At the ML-r²SCAN level, a HfN/Si(110) Schottky junction, with As segregated at the interface shows an interfacial energy of 1.19 J/m2. At the ML-r²SCAN level, a Ti$_3$Au/diamond(110) Schottky junction shows an interfacial energy of 2.71 J/m2. At the ML-r²SCAN level, a Pb/CdTe(110) Schottky junction shows an interfacial energy of 0.28 J/m2. At the ML-r²SCAN level, an YSe/ZnO(000$\bar{1}$) Schottky junction shows an interfacial energy of -3.29 J/m2. According to ML-r²SCAN, Cr3Si on 6H-SiC(000-1) has an interfacial energy of 2.78 J/m2. At the ML-r²SCAN level, a HfAl$_3$/CdS(10$\bar{1}$0) Schottky junction shows an interfacial energy of 0.52 J/m2. At the ML-r²SCAN level, a ZrC/GaSb(100) Schottky junction shows an interfacial energy of 0.66 J/m2. According to ML-r²SCAN, a ScGe/ZnO(000$\bar{1}$) Schottky junction has an interfacial energy of -5.36 J/m2. At the ML-r²SCAN level, a TaNi$_2$/ZnO(000$\bar{1}$) Schottky junction shows an interfacial energy of -0.35 J/m2. At the ML-r²SCAN level, a Mo$_5$Si$_3$/SiGe(110) Schottky junction shows an interfacial energy of 1.49 J/m2. At the ML-r²SCAN level, a Ta$_5$B$_6$/CdS(10$\bar{1}$0) Schottky junction shows an interfacial energy of 1.42 J/m2. At the ML-r²SCAN level, CuS on Ge(001) shows an interfacial energy of 0.33 J/m2.